- MnGdCsO₃ (space group Cmcm): ML-r2SCAN+U shifted to the HSE06 gap refractive index at 589 nm 1.94
- ZnAs₂N₄ (space group P4/ncc): ML-r2SCAN shifted to the HSE06 gap refractive index at 589 nm 2.25
- Sr2YTaS6 (space group Fm-3m): ML-r2SCAN+rVV10 shifted to the HSE06 gap refractive index at 589 nm 3.38
- YScLi₂O₆ (space group Fm3̄m): ML-r2SCAN shifted to the HSE06 gap refractive index at 589 nm 1.90